Neither calculated nor measured, every value below is a machine-learned model's estimate of what the named method would find. Some random noise has been added.

Evaluating the relaxed adhesion energy (work per area to split the interface, minimized over which surface keeps the impurity) for the gold(001)/Al-terminated Nb2AlC(0001) (211 MAX structure) stack with 0.25 ML of B between the layers (remark: this method has passed no lab check, and failed one on pairs that react) with estimated r²SCAN+rVV10 gives about 3.3 J/m^2.
For a single Sc interstitial at the buried interface of BaSi6 (relaxed from COD 8103027)-covered silicon(100) (remark: an idealized interface), the segregation energy at the estimated r²SCAN level of theory is -1.0 eV.
The entry for antimony(0001) on titanium disilicide (001) (C54 structure) with N at an areal density of 11.7 nm^-2 where the two meet (remark: not checked against measurements) records the estimated r²SCAN relaxed adhesion energy (work per area to split the interface, minimized over which surface keeps the impurity) as 0.2 J/m^2.
The estimated r²SCAN data give the interfacial segregation energy for a single Nb interstitial at the buried interface of MgIn-covered silicon(100) (remark: an idealized interface) as -1.5 eV.
For a system consisting of a strontium substitutional on silicon complexed with a scandium substitutional on silicon in 3C-CSi, the estimated HSE association energy (positive means attraction) for neutral pair from neutral constituents is -0.3 eV.
The entry for the SBi2V cluster in diamond-cubic germanium (Fd-3m) (remark: all defects neutral) records the estimated HSE overall binding energy as 5.7 eV.
For reference, the estimated r²SCAN work of separation for indium(101)/disilicon dinitride oxide (010) (sinoite structure) with Ti at an areal density of 10.5 nm^-2 between film and substrate (remark: not checked against measurements) is 1.9 J/m^2.
According to estimated HSE, the binding energy E_b for neutral pair from neutral constituents (energy cost of separating the pair) for a pair made of niobium at a substitutional site and a carbon interstitial in diamond-cubic Ge (Fd-3m, #227) equals about 2.8 eV.
